Machine-learning estimates, not calculations

| Formula | Method | Interface separation energy [J/m2] |
|---|---|---|
| P63/mmc Ru (10-10) deposited on I4/mmm VNi3 (001) | estimated r2SCAN+rVV10 | 5.76 |
| P42/mnm TaO2 (100) deposited on P-6m2 MoP (0001) | estimated r2SCAN+rVV10 | 3.18 |